compound; symmetry; functional; remark; highest optical phonon frequency at Γ [cm^-1]
Ba5Ru2S11; C2/c; ML-r2SCAN; without LO-TO splitting; 467
Sc3IrC4; P63/mmc; ML-r2SCAN; without LO-TO splitting; 1155
VSn2BaF8; P-1; ML-r²SCAN+U; without LO-TO splitting; 452
ReWNbS6; P2_1/m; ML-r2SCAN; without LO-TO splitting; 455
HfZrZn3F14; C2; ML-r2SCAN; without LO-TO splitting; 643
TaCuLiKS4; Ama2; ML-r2SCAN; without LO-TO splitting; 469
W12YDy7O48; R3; ML-HSE06; without LO-TO splitting; 1050
TiGe3Bi8Se20; C2/c; ML-r²SCAN+rVV10; without LO-TO splitting; 295
VCdLiO4; P-42_1m; ML-r²SCAN+rVV10; without LO-TO splitting; 904
W3Al3Lu2DyO18; P2_1/m; ML-r2SCAN; without LO-TO splitting; 924
Cu2Al3Lu3O10; P6_3/mmc; ML-r2SCAN; without LO-TO splitting; 859
Rh2Fe; Pnma; ML-r2SCAN; without LO-TO splitting; 248
WY6O12; R-3; ML-r²SCANh; without LO-TO splitting; 810
HfMn2Co2Rh7; Pm-3m; ML-r2SCAN; without LO-TO splitting; 254
Ba5SeO4; C2/m; ML-r²SCAN+rVV10; without LO-TO splitting; 359
ZrSrTeO6; P312; ML-r2SCAN; without LO-TO splitting; 682